Estimates for ideal, clean interfaces

Formula  Method  Remark  Work of separation [J/m²]
F-43m BN(110) on P-3m1 La2O2S(0001)  ML-predicted r²SCAN+rVV10  -  1.66
ErMg(100)/Ir3Ge7(100) interface  ML-predicted r²SCAN+rVV10  -  3.28
RuP2(010)/SmSI(0001) interface  ML-predicted r²SCAN+rVV10  -  0.25
LaCu2(10-11)/NbAs(103) interface  ML-predicted r²SCAN+rVV10  -  2.23
Th(111)/BaGeF6(11-20) interface  ML-predicted r²SCAN+rVV10  this method failed a lab check: work of separation  1.09
Pm-3m TmAu(100) on I41/a SrWO4(001)  ML-predicted r²SCAN+rVV10  this method failed a lab check: work of separation  1.6
R-3m CuFeO2(01-12) on R-3m CuRhO2(10-11)  ML-predicted r²SCAN+rVV10  -  2.2
P63/mmc Nb2AlC(0001) on F-43m AgI(110)  ML-predicted r²SCAN+rVV10  this method failed a lab check: work of separation  1.86
Al(111)/PbCl2(001) interface  ML-predicted r²SCAN+rVV10  this method failed a lab check: work of separation  0.45
MnPt(001)/Pd3Te2(010) interface  ML-predicted r²SCAN+rVV10  -  3.12
Im-3m Fe(110) on P4/mmm NbRu(111)  ML-predicted r²SCAN+rVV10  -  4.51
RuB2(001)/Nb(110) interface  ML-predicted r²SCAN+rVV10  -  4.4
R-3m B6O(01-12) on F-43m BeSe(100)  ML-predicted r²SCAN+rVV10  -  2.89
P-3m1 PdTe2(0001) on Fm-3m ZrO2(111)  ML-predicted r²SCAN+rVV10  this method failed a lab check: work of separation  0.34
Fd-3m LaRu2(110) on Fd-3m Ca2Nb2O7(110)  ML-predicted r²SCAN+rVV10  this method failed a lab check: work of separation  1.31
I41/amd TbAsO4(100) on I41/amd YPO4(100)  ML-predicted r²SCAN+rVV10  -  1.77
Ta2Ni(110)/SeO2(100) interface  ML-predicted r²SCAN+rVV10  this method failed a lab check: work of separation  6.52
PaAs2(001)/Ir(110) interface  ML-predicted r²SCAN+rVV10  -  3.77
Sm(0001)/MnPd(110) interface  ML-predicted r²SCAN+rVV10  -  2.73
Pm-3m TiIr3(100) on P63/mmc CuS(0001)  ML-predicted r²SCAN+rVV10  -  3.36
MoSi2(101)/TiGe2(001) interface  ML-predicted r²SCAN+rVV10  -  2.86
Cmcm CrB(010) on R-3m PtCoO2(0001)  ML-predicted r²SCAN+rVV10  -  5.83
YPt2(110)/V(110) interface  ML-predicted r²SCAN+rVV10  -  4.53
NbPd3(001)/WS2(0001) interface  ML-predicted r²SCAN+rVV10  this method failed a lab check: work of separation  1.21